Estimates, from a fitted model

At 300 K, NbNiO4 has an ML-estimated highest phonon frequency ω_max of 859 cm-1. At 300 K, CuIrO3 has an ML-estimated highest phonon frequency ω_max of 665 cm-1.